| formula | method | remark | Schottky barrier height for electrons [eV] |
|---|---|---|---|
| D88 Ti5Si3(10-10)/hexagonal CaIn2P2(0001) interface | ML-r2SCAN+rVV10 with HSE06 band edges | this method failed a lab check | 1.05 |
| orthorhombic NiSi(001)/hexagonal GdInO3(11-20) interface | ML-r2SCAN+rVV10 with HSE06 band edges | this method failed a lab check; 4f levels left out | 0.13 |
| antifluorite Rh2P(111)/zircon-type TaBO4(110) interface | ML-r2SCAN+rVV10 with HSE06 band edges | this method failed a lab check | 0.97 |
| P-3m1 TiTe2(0001) on C2/m Al2O3(100) | ML-r2SCAN+rVV10 with HSE06 band edges | this method failed a lab check | 3.70 |
| tetragonal V3B2(100)/cubic CeO2(111) interface | ML-r2SCAN+rVV10 with HSE06 band edges | this method failed a lab check | 0.75 |
| tetragonal Hf2Si(211)/wurtzite-kesterite Ag2ZnSiS4(010) interface | ML-r2SCAN+rVV10 with HSE06 band edges | this method failed a lab check | 1.03 |
| Fm-3m La(100) on I41/amd NbBO4(100) | ML-r2SCAN+rVV10 with HSE06 band edges | this method failed a lab check | 0.48 |
| cubic Ca(110)/tetragonal Ba3SiO5(001) interface | ML-r2SCAN+rVV10 with HSE06 band edges | this method failed a lab check | 1.52 |
| tetragonal CoPt(100)/rhombohedral KLaO2(10-14) interface | ML-r2SCAN+rVV10 with HSE06 band edges | this method failed a lab check | 2.10 |
| tetragonal TiAl3(112)/monoclinic BiSe2(100) interface | ML-r2SCAN+rVV10 with HSE06 band edges | this method failed a lab check | 0.45 |
| orthorhombic Cu2SnTe3(121)/cubic ZrO2(110) interface | ML-r2SCAN+rVV10 with HSE06 band edges | this method failed a lab check | 1.57 |
| P4/mmm BaNb4O6(001) on Fm-3m Cs2SnCl6(111) | ML-r2SCAN+rVV10 with HSE06 band edges | this method failed a lab check | 0.25 |
| P63mc Ru7B3(11-20) on I4/mmm Bi2O2Te(103) | ML-r2SCAN+rVV10 with HSE06 band edges | this method failed a lab check | -0.33 |
| hexagonal Zr5Si3(0001)/ZnHf2O5(001) (Cmcm) interface | ML-r2SCAN+rVV10 with HSE06 band edges | this method failed a lab check | 1.17 |
| C2/m TaTe2(20-1) on Fm-3m CaO(100) | ML-r2SCAN+rVV10 with HSE06 band edges | this method failed a lab check | 4.35 |
| Fm-3m TiC(100) on I4/mmm Ca2ZnN2(001) | ML-r2SCAN+rVV10 with HSE06 band edges | this method failed a lab check | 0.86 |
| face-centered cubic Ag(110)/cubic Ca3SnO(110) interface | ML-r2SCAN+rVV10 with HSE06 band edges | this method failed a lab check | 0.65 |
| orthorhombic MoP2(111)/monoclinic Ba2ZnO3(001) interface | ML-r2SCAN+rVV10 with HSE06 band edges | this method failed a lab check | 1.44 |
| NaCl-type LaBi(100)/orthorhombic Ag2SO4(001) interface | ML-r2SCAN+rVV10 with HSE06 band edges | this method failed a lab check | 0.72 |
| pyrite-type PdAs2(110)/rhombohedral KNdS2(10-14) interface | ML-r2SCAN+rVV10 with HSE06 band edges | this method failed a lab check; 4f levels left out | 1.28 |
| cubic Fe(110)/cubic BaTe(100) interface | ML-r2SCAN+rVV10 with HSE06 band edges | this method failed a lab check | 0.19 |
| cubic ThN(100)/tetragonal PrOBr(001) interface | ML-r2SCAN+rVV10 with HSE06 band edges | this method failed a lab check; 4f levels left out | 0.46 |
| Fm-3m Co2MnSi(110) on Pmn21 Cu2MgSiSe4(010) | ML-r2SCAN+rVV10 with HSE06 band edges | this method failed a lab check | 1.05 |
| R-3m HgIn(11-20) on F-43m AlSb(111)B, fit 3 | ML-r2SCAN+rVV10 with HSE06 band edges | this method failed a lab check | 1.13 |
| 413 MAX phase AlTi4N3(0001)/orthorhombic LaOS(110) interface | ML-r2SCAN+rVV10 with HSE06 band edges | this method failed a lab check | 1.72 |
| P-3m1 Co2AlSi2(0001) on Fm-3m Rb2O(111) | ML-r2SCAN+rVV10 with HSE06 band edges | this method failed a lab check | 2.09 |
| tetragonal Ir3Si(001)/orthorhombic perovskite BaTiO3(100) interface | ML-r2SCAN+rVV10 with HSE06 band edges | this method failed a lab check | 0.59 |
| Im-3m Cr(100) on Fm-3m NiO(100) | ML-r2SCAN+rVV10 with HSE06 band edges | this method failed a lab check | 2.01 |
| tetragonal TiH2(112)/rhombohedral In6WO12(11-20) interface | ML-r2SCAN+rVV10 with HSE06 band edges | this method failed a lab check | 0.10 |
| face-centered cubic Pd(111)/rhombohedral KNdS2(0001) interface | ML-r2SCAN+rVV10 with HSE06 band edges | this method failed a lab check; 4f levels left out | 2.85 |
| orthorhombic Ru5Si3(010)/rhombohedral RbLuS2(0001) interface, lattice match 2 | ML-r2SCAN+rVV10 with HSE06 band edges | this method failed a lab check | 2.94 |
| rhombohedral NiS(10-11)/rhombohedral La4Ti3O12(0001) interface | ML-r2SCAN+rVV10 with HSE06 band edges | this method failed a lab check | 2.26 |